triclinic Lu₂ZnSe₂O₁₄Te₂ (P1̄, no. 2) by ML-r2SCAN meta-GGA → electron Frohlich coupling 5.2
K4Rb6Ge5F30 (I422) by ML-r2SCAN meta-GGA → electron Frohlich coupling 6.4